Output of a DFT surrogate for known or invented materials (not calculations).

Q: What does ML-r2SCAN with hybrid band edges give for the a-Sr0.6Si0.4O1.02N0.25/1L WS2 heterojunction (remark: a learned potential made the glass; this method failed a lab check)?
A: The ΔEc (Sr0.6Si0.4O1.02N0.25 relative to WS2) is 2.8 eV.

Q: What does ML-r2SCAN with HSE06's shift give for amorphous Ge–Sb–Te–Se (15 at.% Ge, 6 at.% Sb, 19 at.% Te and 60 at.% Se) (remark: a learned potential made the glass; this method failed a lab check)?
A: The predicted Tauc gap is 1.2 eV.

Q: What does ML-r2SCAN give for Sr5Ti8Sn3O24 [Pmm2]?
A: The high-frequency dielectric constant is 5.2.

Q: What does ML-HSE06 give for the (110) face of ThPtSn [F-43m] (from the bulk band edges)?
A: The ionization potential is 4.0 eV.

Q: What does ML-r2SCAN+rVV10 give for HfZn4Ag2PbCl16 [P-1]?
A: The effective mass of holes is 7 m0.

Q: What does ML-r2SCAN give for In5Sb4 [I4/mmm]?
A: The predicted bandgap is 0.0 eV.

Q: What does ML-r2SCAN with HSE06 band edges give for substitutional aluminum on the tin site in BiSnSbO6 [P-31c] (in the growth that favours it most) (remark: further charges may be stable)?
A: The defect formation energy with EF halfway between the VBM and CBM is -0.1 eV.

Q: What does ML-r2SCAN give for MnNb2V4Zn5Rh8 [I4/mmm]?
A: The predicted bandgap is 0.0 eV.

Q: What does ML-r2SCAN give for the Hf2Si–GaN(10-10) interface?
A: The specific interfacial energy is -0.2 J/m^2.

Task: estimate the ML-PBEsol result for GaCr3VSe8 [R3m].
Answer: predicted bandgap 0.0 eV

Task: estimate the ML-r2SCAN result for SmIr2Ge2 [Cmmm] (remark: 4f levels left out).
Answer: predicted bandgap 0.0 eV

Task: estimate the ML-r2SCAN result for the (110) face of double perovskite Ba2CaTeO6 (from the bulk band edges).
Answer: ionization potential 6.1 eV